Surrogate-model predictions

ML-predicted r2SCAN+rVV10 run on I-42m Ag2ZnSnS4 (001)/I4/mmm Na2HgO2 (001) stack finished: work of separation = 0.54 J m⁻²
ML-predicted r2SCAN+rVV10 run on P-4m2 CdZnTe2 (100) [zincblende (110)]/R-3m CuAlO2 (01-12) stack finished: work of separation = 0.37 J m⁻²
ML-predicted r2SCAN+rVV10 run on Pm-3m ZrIr3 (110)/Fm-3m PbTe (100) stack (remark: this method failed a lab check: work of separation) finished: work of separation = 2.44 J m⁻²
ML-predicted r2SCAN+rVV10 run on R-3m RbDyS2(11-20) on Pnma GeSe(100) finished: work of separation = 0.56 J m⁻²
ML-predicted r2SCAN+rVV10 run on Im-3m Fe (100)/I-4 ZnIn2Te4 (100) stack (remark: this method failed a lab check: work of separation) finished: work of separation = 1.3 J m⁻²
ML-predicted r2SCAN+rVV10 run on Im-3m Cr (100)/P63/mmc MoTe2 (0001) stack (remark: this method failed a lab check: work of separation) finished: work of separation = 1.1 J m⁻²
ML-predicted r2SCAN+rVV10 run on C2/m Sr2Ru3O10 (100)/Fdd2 PtF4 (100) stack (remark: this method failed a lab check: work of separation) finished: work of separation = 0.95 J m⁻²
ML-predicted r2SCAN+rVV10 run on Pm-3m BaNbO3(100) on Pm-3m KZnF3(100) (remark: this method failed a lab check: work of separation) finished: work of separation = 2.23 J m⁻²
ML-predicted r2SCAN+rVV10 run on P42/n Nb3Si (100)/Pm-3m ErMg (100) stack finished: work of separation = 3.17 J m⁻²
ML-predicted r2SCAN+rVV10 run on Fm-3m YB12 (111)/Pnma YAlO3 (110) stack (remark: this method failed a lab check: work of separation) finished: work of separation = 1.52 J m⁻²
ML-predicted r2SCAN+rVV10 run on Pnma FeB (001)/Pm-3m SrTiO3 (110) stack (remark: this method failed a lab check: work of separation) finished: work of separation = 1.82 J m⁻²
ML-predicted r2SCAN+rVV10 run on Fm-3m Co (111)/Fm-3m MnO (100) stack (remark: this method failed a lab check: work of separation) finished: work of separation = 1.45 J m⁻²